A fitted model's guesses (not first-principles results)

ML-r2SCAN+rVV10 gives a film of CdBr2(0001) [4H polytype] on RuAs2(101) (remark: this method failed a lab check) a work of separation of 0.29 J/m^2.

ML-DFT (r2SCAN) predicts that the (100) surface of RhBiS (space group Pca21) has a surface energy per unit area of 0.86 J/m^2.

ML-r2SCAN+rVV10 gives the Be3SSe2 (110) surface (space group Cmc21) a surface energy per unit area of 0.65 J/m^2.

ML-DFT (r2SCAN) predicts that amorphous Sn82Au18 oxide (remark: a learned potential made the glass) has a zero-frequency dielectric constant of 15.0.